About these data: all values are estimated by a machine-learned model of the named method and are neither calculated nor measured. Some random noise has been added.

The surrogate r2SCAN+rVV10 prediction for the separation energy per unit area (after relaxation, impurity kept on the side that minimizes the energy) of a film of Bi(0001) on rutile-type SiO2(110) with a sheet density of 4.0e14 Ti atoms per cm² at the interface (remark: this method failed a lab check: a work of adhesion's change between two substrates) is 0.8 J/m2.
In surrogate r2SCAN+rVV10, the relaxed work of separation (impurity left on the energetically preferred surface) associated with the interface between Pt(111) and Nb2O5(111) (B-type pentoxide structure) containing B at a coverage of 0.60 ML (remark: this method failed a lab check: a work of adhesion's change between two substrates) is about 1.9 J/m2.
For reference, the surrogate r2SCAN relaxed separation energy per unit area for Si-ended W5Si3-type W5Si3(110) coated with Sb(0001), with Si at 1.75 monolayer coverage at the boundary (remark: not checked against measurements) is 0.5 J/m².
The surrogate r2SCAN+rVV10 impurity-modified work of separation for the Cu(001)/CrB-type TaB(111) boundary decorated with H at an areal density of 12.3 nm^-2 (remark: this method has passed no lab check, and failed one on pairs that react) is 2.1 J/m2.
We report the surrogate r2SCAN separation energy per unit area (after relaxation, impurity kept on the side that minimizes the energy) for a layer of Co(0001) on a substrate of α-cristobalite-type SiO2(101) with Al at a dose of 4.9e14 cm^-2 sandwiched between them (remark: not checked against measurements) as about 0.3 J/m².
In surrogate r2SCAN, the work of adhesion (energy per area to part the interface into relaxed surfaces, leaving the impurity where the energy is lower) associated with the Ta(110)-on-LiYF4(101) (scheelite structure) interface carrying N impurities at 4.4e14 cm⁻² (remark: not checked against measurements) is 0.6 J/m².
Q: What is the surrogate r2SCAN+rVV10 impurity-modified work of separation for the CuZn(110)/C40-type TaSi2(11-21) boundary decorated with 9.6 atoms/nm² of H (remark: this method has passed no lab check, and failed one on pairs that react)? A: about 1.5 J/m2.
With surrogate r2SCAN+rVV10, the interfacial work of separation (both surfaces relaxed, impurity retained by the one that binds it more strongly) for rock salt-type ZrC(110) coated with Mo(110), with 4.8 F atoms per square nanometre at the boundary (remark: this method has passed no lab check, and failed one on pairs that react) is 2.2 J/m².
With the surrogate r2SCAN functional, the relaxed work of adhesion for an overlayer of RuAl(110) on rutile-type IrO2(110) with 6.7e14 Cl atoms per square centimetre at the buried interface (remark: not checked against measurements) works out to 0.3 J/m².
Evaluating the separation energy per unit area (after relaxation, impurity kept on the side that minimizes the energy) for Pt(001) deposited over 2.6e14 atoms/cm² of F on matlockite-type BiOCl(001) (remark: this method failed a lab check: a work of adhesion's change between two substrates) with surrogate r2SCAN+rVV10 gives about 0.8 J/m2.
Surrogate r2SCAN+rVV10 interfacial work of separation (both surfaces relaxed, impurity retained by the one that binds it more strongly) for a layer of Be(0001) on a substrate of Mo-ended MoB2(0001) (rhombohedral MoB2 structure) with 1.1e15 H atoms per square centimetre sandwiched between them (remark: this method has passed no lab check, and failed one on pairs that react): 2.32 J/m2.
The surrogate r2SCAN result for the relaxed work of separation of the Pt(111)/B-ended TiB2(0001) (aluminium diboride structure) interface after the addition of N at 7.2 atoms per nm² (remark: not checked against measurements) is about 2.0 J/m2.
The surrogate r2SCAN work of adhesion (energy per area to part the interface into relaxed surfaces, leaving the impurity where the energy is lower) for a layer of Pb(111) on a substrate of molybdenum disilicide-type MoSi2(001) with C at a coverage of 1.22 ML sandwiched between them (remark: not checked against measurements) is about 0.2 J/m2.
What does surrogate r2SCAN give for the relaxed separation work of the Rh(001)/O-ended PdCoO2(0001) (delafossite structure) stack with a sheet density of 8.5e14 Cl atoms per cm² between the layers (remark: not checked against measurements)? 0.13 J/m².
Applied to an overlayer of CuAu(101) on ZnF2(110) (rutile structure) with 6.5 atoms/nm² of C at the buried interface (remark: this method failed a lab check: a work of adhesion's change between two substrates), surrogate r2SCAN+rVV10 gives the relaxed separation work as 0.6 J/m².
